Please note that all values here are machine-learned estimates of the indicated method's results, not actual calculations or measurements. Some random noise has been added.

Note that the estimated HSE06 E_bind (> 0 is attractive) for neutral defects for a nearest-neighbor Ca_W–Si_W pair in tungstenite (tungsten disulfide) (P63/mmc) is 0.6 eV.
In the estimated HSE06 description of Sb on C's site next to Zr on Si's site in 4H-SiC (P63mc), the pairing energy (neutral defects, energy released on pairing) is about 0.0 eV.
Q: What is the estimated HSE06 binding energy Eb for neutral defects (positive means attraction) for a vacancy of Al next to Sn on Al's site in rhombohedral LaAlO3 (R-3c)? A: about 4.1 eV.
Next is a pair of adjacent defects in monolayer MoTe₂ comprising one Y atom in place of a host Te atom and Si on the Te sublattice (remark: all defects neutral), where estimated HSE06 puts the defect-defect binding energy at 1.1 eV.
Here the E<sub>bind</sub> (neutral defects, energy cost of separating the pair) for the complex formed by a vacancy on the Ca sublattice and a Sc interstitial defect in fluorite calcium fluoride is given by estimated HSE06 as 12.1 eV.
Checked the estimated HSE06 binding energy of the complex (neutral pair from neutral constituents, positive means attraction) for the complex formed by an antimony atom occupying an aluminum lattice site and titanium at an interstitial site in corundum (aluminum(III) oxide) and got about 1.3 eV.
The value we adopt for the estimated HSE06 binding energy (positive if they attract) (between neutral defects) of Re_Si–Fe_Si in alpha-quartz SiO2 is 2.53 eV.
For Ag on N's site next to Mg on N's site in Si2N2O (Cmc21), we find the estimated HSE06 pairing energy for neutral pair from neutral constituents (positive means attraction) to be 0.9 eV.
The predicted Eb (positive means attraction) for neutral defects for the complex formed by titanium at the zinc position and sodium in an interstitial position in wurtzite ZnO, using estimated HSE06, is about 0.5 eV.
Our estimated HSE06 estimate of the E_bind for neutral defects (positive = bound) for a vacancy of O next to Cd on Zr's site in monoclinic ZrO2 (P21/c) is 6.03 eV.
For the bismuth-phosphorus pair (Bi_O–P_O) in quartz-type GeO₂, we find the estimated HSE06 binding energy Eb for neutral defects (energy released on pairing) to be 1.16 eV.
The estimated HSE06 binding energy Eb (neutral pair from neutral constituents, isolated defects minus complex) for a vacancy of As next to interstitial W in CuAu-I ordered InGaAs2 (P-4m2, an ordered alloy) is 1.8 eV.
The table lists the estimated HSE06 association energy (energy released on pairing, with all species neutral) for one H atom in place of a host Se atom adjacent to one Au atom adsorbed on the sheet in monolayer MoSe₂ as 1.64 eV.
For reference, the estimated HSE06 binding energy (neutral defects, > 0 is attractive) for the W-C pair (Wᵢ–C(O)) in sinoite (disilicon dinitride oxide) is about 5.6 eV.
